Estimates, from a fitted model

compound | ML-estimated bandgap [eV]
Ca₁.₆Ba₀.₄RuO₄, 0.77
CeErTe₃, 0.67
BaCaNiP₂ (Cmc2₁, orthorhombic), 0.74
Ni₀.₈₅Cu₀.₁₅PS₃, 1.5
Al₀.₈Mn₀.₂N, 3.7
Yb₀.₁Y₀.₉N, 1.8
Ag₃Cs₂DyS₄, 2.4
AgBr₁₂La₂Rb₂Sb, 3.1